Predictions of a model fitted to DFT for materials that may not exist (not first-principles results):

rhombohedral As3 Cu3 Ni1 S5 (R3) | ML-r2SCAN meta-GGA | rms Fermi velocity 2.4 ×10⁵ m/s
ZnMnZrS4 (Imma) | ML-r2SCAN meta-GGA | rms Fermi velocity 2.4 ×10⁵ m/s
Pd3Ge2 (Cmcm) | ML-r2SCAN+rVV10 | rms Fermi velocity 7.2 ×10⁵ m/s
tetragonal As2 Co2 Y1 (P4/nmm) | ML-r2SCAN meta-GGA | rms Fermi velocity 4.4 ×10⁵ m/s